Machine-learning estimates, not calculations

[surrogate HSE06 hybrid DFT] ferroelectric orthorhombic HfO2, defect pair of scandium on the hafnium site and the vanadium interstitial (remark: shallow levels aren't counted): trap level E_t − E_v (-1/0) = 4.44 eV
[ML-HSE06] monoclinic ZrO2, nearest-neighbor pair of interstitial beryllium and tungsten at a zirconium site (remark: shallow levels aren't counted): 0/-1 ionization level above the VBM = 4.62 eV
[surrogate HSE06] c-Si, complex of vanadium at a substitutional site and Pd at a substitutional site (remark: shallow levels aren't counted): transition level below conduction band (0/-1) = 0.35 eV
[surrogate HSE06] wurtzite GaN (space group P63mc), complex of molybdenum on the gallium site and tellurium on the nitrogen site: binding energy of the +4 complex = -1.38 eV
[estimated HSE06] 4H-SiC, As_Si-N_Si pair: reaction energy gain for As_Si(+1) + N_Si(-1) → As_Si–N_Si(0) = 0.89 eV
[surrogate HSE06] beta-Ga2O3, complex of Ba occupying one Ga site and C occupying one O site at nearest-neighbour separation (remark: shallow levels aren't counted): energy of the 0/-1 transition below the conduction band bottom = 0.62 eV
[surrogate HSE06] diamond, Cr_i defect with the P-on-C substitution as its nearest neighbour (remark: shallow levels aren't counted): transition level below conduction band (+3/+2) = 4.61 eV
[ML-HSE06] corundum (Al2O3), Li occupying one Al site paired with the Mn_i defect at nearest-neighbour distance: pair binding energy for a Fermi level at the conduction band's bottom = -0.42 eV
[estimated HSE06] wurtzite AlN, As-on-N substitution as a nearest neighbour of Hf at a site normally held by Al (remark: shallow levels aren't counted): +3/+2 charge-state transition energy above the VBM = 0.28 eV